Surrogate-model predictions

| formula | space group | system | method | migration barrier [eV] |
|---|---|---|---|---|
| SiC | P63mc | vacancy-assisted diffusion of substitutional titanium on carbon sites, 4H, net charge 0 | surrogate r²SCAN | 4.87 |